Rough figures, taken from calculations and perturbed at random.

For the vacancy-F pair (V_Si–F_O) in hafnon (hafnium(IV) silicate) (remark: F_O–v_Si can rearrange into a lower defect), approximate r2SCAN gives the metastable (−/2−) defect level above the top of the valence band as about 1.7 eV.
For the (0/−) defect level below the bottom of the conduction band of the Zn-Li pair (Zn_Ga–Li_Ga) in monoclinic gallium sesquioxide, approximate HSE06 yields 2.7 eV.
Q: What is the approximate r2SCAN+rVV10 with HSE06 band edges n-type Schottky barrier for Ir(111) on SnO(001) (litharge structure)? A: -0.5 eV.
As for vacancy-assisted diffusion of substitutional Zn on Be sites in beryllium monoxide (P63mc, hexagonal, wurtzite, doubly negative), the energy at the top of the highest solute-atom jump with approximate r2SCAN comes out at 0.96 eV.
[approximate r2SCAN+rVV10 with HSE06 band edges] The conduction band offset E_c(Ba3As2O8) − E_c(InP) for R-3m Ba3As2O8(0001) on F-43m InP(110) is 2.27 eV.
This section concerns the 2D heterostructure BN/Cu2WS4, whose conduction band offset E_c(BN) − E_c(Cu2WS4) in approximate r2SCAN+rVV10 with HSE06 band edges is about 2.97 eV.
The approximate r2SCAN+rVV10 with HSE06 band edges number for the conduction band offset E_c(Sr3Ti2O7) − E_c(Ta2O5) of a Sr3Ti2O7(001)/Ta2O5(110) junction is about -1.30 eV.
The approximate HSE06 prediction for the (−/3−) defect level above the top of the valence band of the Si-Ge pair (Si_N–Ge_Si) in β-trisilicon tetranitride (remark: some electrons of Ge_Si–Si_N(-3) may be the host's own; Ge_Si–Si_N can rearrange into a lower defect) is 5.41 eV.
In approximate r2SCAN, the binding energy E_b (isolated defects minus complex) for Mg_Al[−] + Si_Al[−] → (Mg_Al-Si_Al)[2−] associated with the Si-Mg pair (Si_Al–Mg_Al) in sapphire (aluminum(III) oxide) is about -0.12 eV.
The approximate HSE06 data give the metastable (2+/+) defect level below the bottom of the conduction band for the H-B pair (H_i–B_Mg) in magnesium monoxide as about 2.27 eV.
For the Hf-B pair (Hf_Al–B_Al) in aluminium nitride, the approximate r2SCAN (0/−) defect level above the top of the valence band is about 4.39 eV.
The approximate r2SCAN result for the lowest energy found at a separation of 4.4 Å relative to the nearest-neighbor pair (charge state +3) of the Ti-Cl pair (Ti_Si–Cl_C) in 4H-carborundum is about 1.28 eV.
Applied to Mg(OH)2 on InSe (remark: this method failed a lab check: barrier for holes), approximate r2SCAN+rVV10 with HSE06 band edges gives the valence band offset E_v(InSe) − E_v(Mg(OH)2) as about -0.9 eV.
